Estimated by a model fitted to DFT

- indium gallium zinc oxide InGaZnO4 in P2/m, No. 10, zirconium-on-gallium substitution adjacent to a silicon-on-zinc substitution, an ordered alloy: ML-predicted HSE binding energy of the complex (energy released on pairing) for neutral pair from neutral constituents -0.45 eV
- A-La2O3, interstitial beryllium atom adjacent to a fluorine-on-oxygen substitution: ML-predicted HSE (remark: shallow levels aren't counted) transition level (1+/3+) above Ev 3.77 eV
- TiO2 in I41/amd, Ni migration by the interstitial mechanism, anatase, charge 0: surrogate HSE migration barrier 0.69 eV
- 4H-SiC in P6_3mc, No. 186, phosphorus-on-silicon substitution adjacent to an arsenic-on-carbon substitution: ML-HSE binding energy of the complex (energy released on pairing) for (As(C)-P(Si))²⁺ formed from As(C)¹⁺ + P(Si)¹⁺ -0.42 eV
- ordered zinc-blende SiGe, palladium hopping between interstitial positions, charge state +2: ML-predicted r²SCAN migration barrier 0.6 eV
- β-Ga2O3 in C2/m, La on Ga's site next to S on O's site: ML-estimated HSE binding energy of the complex (energy released on pairing) for neutral pair from neutral constituents -0.24 eV
- m-HfO2, sodium-on-hafnium substitution adjacent to a manganese-on-hafnium substitution: ML-estimated HSE binding energy of the complex (energy released on pairing) for (Mn(Hf)-Na(Hf))⁰ formed from Mn(Hf)¹⁺ + Na(Hf)¹⁻ 0.92 eV
- ZB InP, interstitial sodium atom adjacent to a phosphorus vacancy defect: ML-estimated HSE (remark: shallow levels aren't counted) transition level (0/2+) above Ev 0.8 eV
- α-Al2O3 in R-3c, No. 167, tin-on-aluminum substitution adjacent to a gallium-on-aluminum substitution: estimated HSE binding energy of the complex (energy released on pairing) for (Ga(Al)-Sn(Al))¹⁺ formed from Ga(Al)⁰ + Sn(Al)¹⁺ 0.03 eV
- tetragonal SrTiO3 in I4/mcm, C on Sr's site next to Zr on Ti's site: ML-predicted HSE binding energy of the complex (energy released on pairing) for (C(Sr)-Zr(Ti))³⁺ formed from C(Sr)³⁺ + Zr(Ti)⁰ 0.23 eV
- α-quartz GeO2, nitrogen hopping between interstitial positions, charge state +1: surrogate r²SCAN migration barrier 1.44 eV
- zinc-blende ZnS in F-43m, No. 216, interstitial beryllium atom adjacent to a nitrogen-on-sulfur substitution: ML-HSE binding energy of the complex (energy released on pairing) for neutral pair from neutral constituents 3.47 eV
- rock-salt ZrN, vacancy-assisted diffusion of substitutional ruthenium on zirconium sites: surrogate r²SCAN migration barrier 3.88 eV
- cubic GaP, sulfur-on-phosphorus substitution adjacent to a carbon-on-phosphorus substitution: ML-predicted HSE binding energy of the complex (energy released on pairing) for (C(P)-S(P))⁰ formed from C(P)¹⁻ + S(P)¹⁺ 0.38 eV
- bixbyite In2O3 in Ia-3, C on O's site next to P on In's site: estimated HSE binding energy of the complex (energy released on pairing) for (C(O)-P(In))⁴⁺ formed from C(O)²⁺ + P(In)²⁺ 1.61 eV
- alpha-quartz SiO2 in P3221, Re on Si's site next to interstitial O: estimated HSE binding energy of the complex (energy released on pairing) for (Re(Si)-O(i))¹⁺ formed from Re(Si)¹⁺ + O(i)⁰ 2.88 eV
- molybdenite (MoS2) in P6_3/mmc, No. 194, antimony-on-molybdenum substitution adjacent to an aluminum-on-molybdenum substitution: ML-predicted HSE binding energy of the complex (energy released on pairing) for (Al(Mo)-Sb(Mo))¹⁻ formed from Al(Mo)¹⁻ + Sb(Mo)¹⁻ + h⁺ 0.02 eV
- 2H-AlN, interstitial vanadium atom adjacent to a calcium-on-aluminum substitution: surrogate HSE (remark: shallow levels aren't counted) donor level (0/1+) above Ev 3.32 eV
- zinc-blende AlAs, interstitial hydrogen atom adjacent to an interstitial fluorine atom: ML-HSE binding energy of the complex (energy released on pairing) for (F(i)-H(i))⁰ formed from F(i)¹⁻ + H(i)¹⁺ 1.07 eV
- wurtzite ZnO, aluminum hopping between interstitial positions, charge state +1: ML-estimated r²SCAN migration barrier 1.08 eV
- diamond-cubic Ge in Fd-3m, As on Ge's site next to interstitial Fe: ML-predicted HSE (remark: shallow levels aren't counted) double donor level (1+/2+) above Ev 0.15 eV
- cubic ZnTe, magnesium-on-zinc substitution adjacent to a boron-on-zinc substitution: ML-HSE binding energy of the complex (energy released on pairing) for (B(Zn)-Mg(Zn))¹⁻ formed from B(Zn)¹⁻ + Mg(Zn)⁰ 0.14 eV
- zinc-blende ZnSe in F-43m, No. 216, sulfur-on-selenium substitution adjacent to a niobium-on-zinc substitution: ML-predicted HSE (remark: shallow levels aren't counted) acceptor ionization energy (1-/0) 2.32 eV
- α-GaN, lanthanum-on-gallium substitution adjacent to a silver-on-gallium substitution: ML-HSE binding energy of the complex (energy released on pairing) for (Ag(Ga)-La(Ga))⁰ formed from Ag(Ga)⁰ + La(Ga)⁰ 0.29 eV
- CuAu-I ordered InGaAs2, gallium vacancy defect adjacent to a nitrogen-on-arsenic substitution, an ordered alloy: surrogate HSE binding energy of the complex (energy released on pairing) for (N(As)-Vac(Ga))¹⁻ formed from N(As)⁰ + Vac(Ga)¹⁻ 0.33 eV
- bulk 2H-WSe2, germanium hopping between interstitial positions, charge state 0: ML-predicted r²SCAN migration barrier 1.08 eV
- cubic Sc2O3 in Ia-3, F on O's site next to Sn on Sc's site: ML-HSE (remark: shallow levels aren't counted) transition level (0/2+) above Ev 3.8 eV
- fluorite-type CaF2, gallium hopping between interstitial positions, charge state +1: estimated HSE migration barrier 1.11 eV
- c-BAs, interstitial nitrogen atom adjacent to an interstitial iron atom: ML-predicted HSE binding energy of the complex (energy released on pairing) for Fermi energy at mid-gap 1.62 eV
- rhombohedral LaAlO3 in R-3c, As on Al's site next to B on Al's site: ML-predicted HSE binding energy of the complex (energy released on pairing) for (As(Al)-B(Al))³⁺ formed from As(Al)²⁺ + B(Al)¹⁺ -0.04 eV
- zircon-type HfSiO4, vacancy-assisted diffusion of substitutional carbon on oxygen sites, charge state +2: ML-estimated r²SCAN migration barrier 2.26 eV
- 2H-WS2, fluorine-on-sulfur substitution adjacent to a chlorine-on-sulfur substitution: surrogate HSE binding energy of the complex (energy released on pairing) for (Cl(S)-F(S))⁰ formed from Cl(S)⁰ + F(S)⁰ 0.68 eV